Q: What does ML-r2SCAN give for As17Ga26Te57 glass (remark: a learned potential made the glass)?
A: The static dielectric constant is 19.

Q: What does ML-r2SCAN give for amorphous Si71Y12Ga9Ta8 oxide (remark: a learned potential made the glass)?
A: The static dielectric constant is 6.1.

Task: estimate the ML-r2SCAN result for amorphous In39Y32Mg29 oxide (remark: a learned potential made the glass).
Answer: static dielectric constant 16

Q: What does ML-r2SCAN give for Hf0.56Si0.44O0.348N1.101 glass (remark: a learned potential made the glass)?
A: The static dielectric constant is 17.